Surrogate-model predictions

At the ML-predicted r²SCAN+rVV10 level, P63/mmc Ru(0001) on Pm-3m MgAg(111) shows a work of separation (WoS) of 2.9 J m⁻².